Machine-learning estimates for possibly hypothetical materials

ML-r2SCAN+rVV10 gives triclinic P16H13Ge3O [P-1] a hole effective mass of 4 m₀.